These calculated values have been blurred a little, so none is exact

Formula	Space group	Case	Theory	Remark	Result
wurtzite AlN	P63mc	single Zn atom replacing Al and a single Be atom replacing Al side by side	approximate HSE06	-	E_B (neutral) 0.33 eV
beta-Si3N4	P63/m	Si at a site normally held by N immediately neighbouring the P-on-Si substitution	approximate HSE06	some electrons of P_Si–Si_N(-4) may be the host's own; P_Si–Si_N(-4) may not be converged; P_Si–Si_N can rearrange into a lower defect; the host may rearrange around P_Si–Si_N(-4); some electrons of P_Si(-3) may be the host's own	pair binding energy (P_Si(-3) + Si_N(-1) → P_Si–Si_N(-4)) 2.62 eV
wurtzite GaN	P63mc	nearest-neighbor pair of Li substituting for Ga and a C atom occupying a N site	approximate HSE06	C_N–Li_Ga(+3) can rearrange into a lower defect; C_N–Li_Ga can rearrange into a lower defect; the host may rearrange around C_N(+3)	defect-pair binding energy for C_N(+3) + Li_Ga(0) → C_N–Li_Ga(+3) 6.09 eV
m-HfO2	-	Mg on Hf's site next to W on Hf's site	approximate HSE06	-	binding energy of the pair in charge state -2 0.46 eV
diamond cubic Si	-	Sn at a Si site next to a Na atom at an interstitial site	approximate HSE06	-	binding energy for all-neutral constituents 0.38 eV
m-ZrO2	-	scandium in place of one zirconium atom beside a germanium atom occupying a zirconium site	approximate HSE06	-	binding energy (attraction positive) for Ge_Zr(0) + Sc_Zr(0) → Ge_Zr–Sc_Zr(0) 1.04 eV
anatase TiO2	-	complex of a missing oxygen atom and a vacancy on the titanium site	approximate HSE06	the host may rearrange around v_O–v_Ti(+1); the host may rearrange around v_Ti(-1)	binding energy of the complex formed via v_O(+2) + v_Ti(-1) → v_O–v_Ti(+1) 1.21 eV
4H-SiC	P63mc	As on the Si sublattice in the first coordination shell of one B atom in place of a host Si atom	approximate HSE06	-	binding energy with pair and constituents neutral 3.63 eV